Surrogate-model predictions

At the ML-predicted HSE06 level, Hf-site La neighboring Hf-site In (La_Hf–In_Hf) in ferroelectric orthorhombic HfO2 (remark: shallow levels aren't counted) shows a (+1/0) charge transition level above the VBM of 0.52 eV.
At the ML-HSE06 level, Fe migration by the interstitial mechanism in In2O3 (Ia-3) (bixbyite, charge 0) shows a migration barrier of 0.83 eV.
According to ML-estimated HSE06, the F interstitial neighboring Al-site Be (F_i–Be_Al) in corundum (Al2O3) has a binding energy of the complex ((Be_Al-F_i)^+1 formed from Be_Al^+1 + F_i^0, positive means attraction) of 1.33 eV.
According to ML-estimated HSE06, O-site Si neighboring Zn-site Sc (Si_O–Sc_Zn) in InGaZnO4 (P2/m, No. 10) (ordered alloy) (remark: shallow levels aren't counted) has a (+3/+2) charge transition level above the VBM of 1.54 eV.
According to ML-HSE06, the Na interstitial neighboring Al-site Fe (Na_i–Fe_Al) in wurtzite AlN has a binding energy of the complex (neutral defects, positive means attraction) of 3.23 eV.
At the ML-estimated HSE06 level, Sn on Si's site next to interstitial vanadium (V, which isn't a vacancy) in diamond cubic Si (Fd-3m) (remark: shallow levels aren't counted) shows a (+1/0) charge transition level above the VBM of 1.02 eV.
At the surrogate HSE06 level, F-site Se neighboring Ca-site Al (Se_F–Al_Ca) in CaF2 (Fm-3m, No. 225) shows a binding energy of the complex ((Al_Ca-Se_F)^-2 formed from Al_Ca^-1 + Se_F^-1, positive means attraction) of 0.86 eV.
According to surrogate HSE06, the Li interstitial neighboring Si-site B (Li_i–B_Si) in 4H-SiC (P63mc, No. 186) has a binding energy of the complex ((B_Si-Li_i)^0 formed from B_Si^-1 + Li_i^+1, positive means attraction) of 1.28 eV.
At the surrogate HSE06 level, Ga-site Hf neighboring N-site As (Hf_Ga–As_N) in hexagonal GaN (remark: shallow levels aren't counted) shows a (+2/+1) charge transition level above the VBM of 0.04 eV.
According to ML-estimated HSE06, the Be interstitial neighboring Ce-site Nb (Be_i–Nb_Ce) in fluorite CeO2 (remark: shallow levels aren't counted) has a (+3/+1) charge transition level above the VBM of 2.83 eV.
According to surrogate HSE06, a N-on-B antisite defect neighboring N-site Cl (N_B–Cl_N) in h-BN has a binding energy of the complex (Fermi energy at the conduction band edge, positive means attraction) of 3.96 eV.
At the ML-r2SCAN level, vacancy-assisted diffusion of substitutional P on O sites in α-quartz SiO2 (P3221, No. 154) (singly positive) shows a migration barrier of 3.98 eV.
According to ML-estimated HSE06, Zr-site P neighboring Hf-site La (P_Zr–La_Hf) in HfZrO4 (Pc, No. 7) (ordered alloy) (remark: shallow levels aren't counted) has a (+2/+1) charge transition level above the VBM of 0.61 eV.
At the surrogate HSE06 level, Si on O's site next to a vacancy of O in tetragonal SrTiO3 (I4/mcm) (remark: shallow levels aren't counted) shows a (+2/0) charge transition level above the VBM of 2.7 eV.
According to estimated HSE06, Fe on Ti's site next to Mg on Ti's site in rutile TiO2 (P42/mnm) has a binding energy of the complex ((Fe_Ti-Mg_Ti)^0 formed from Fe_Ti^+1 + Mg_Ti^-1, positive means attraction) of 0.43 eV.
According to ML-estimated HSE06, the Be interstitial neighboring a Ge-on-O antisite defect (Be_i–Ge_O) in tetragonal GeO2 has a binding energy of the complex (neutral defects, positive means attraction) of 4.33 eV.
According to ML-predicted r2SCAN, vacancy-assisted diffusion of substitutional P on Ga sites in β-Ga2O3 (C2/m, No. 12) (triply negative) has a migration barrier of 3.21 eV.
At the ML-estimated HSE06 level, a vacancy of Zr next to interstitial Fe in monoclinic ZrO2 (P21/c) shows a binding energy of the complex ((V_Zr-Fe_i)^-2 formed from V_Zr^-4 + Fe_i^+2, positive means attraction) of 4.1 eV.
According to ML-HSE06, Ga-site Zr neighboring In-site La (Zr_Ga–La_In) in CuAu-type InGaAs2 (ordered alloy) has a binding energy of the complex ((La_In-Zr_Ga)^+1 formed from La_In^0 + Zr_Ga^+1, positive means attraction) of 0 eV.
At the ML-predicted HSE06 level, the N interstitial neighboring Ga-site Zn (N_i–Zn_Ga) in zincblende GaSb (remark: shallow levels aren't counted) shows a (0/-2) charge transition level above the VBM of 0.51 eV.
According to estimated HSE06, In on Sn's site next to Re on Sn's site in rutile SnO2 has a binding energy of the complex ((In_Sn-Re_Sn)^+1 formed from In_Sn^-1 + Re_Sn^+2, positive means attraction) of 1.07 eV.
At the ML-estimated HSE06 level, the Ni interstitial neighboring La-site Si (Ni_i–Si_La) in hexagonal La2O3 shows a binding energy of the complex ((Si_La-Ni_i)^-2 formed from Si_La^-1 + Ni_i^-1, positive means attraction) of 1.21 eV.
At the estimated r2SCAN level, Zr diffusing interstitially in diamond-cubic C (Fd-3m, No. 227) (net charge +4) shows a migration barrier of 2.74 eV.
At the ML-predicted HSE06 level, the Co interstitial neighboring O-site N (Co_i–N_O) in C-type Sc2O3 shows a binding energy of the complex (Fermi energy at the conduction band edge, positive means attraction) of 0.17 eV.